(10$\bar{1}$)-oriented Nd$_{2}$IrAg surface (P2$_{1}$/m, no. 11)
functional: ML-PBEsol
surface energy per unit area: 0.95 J/m2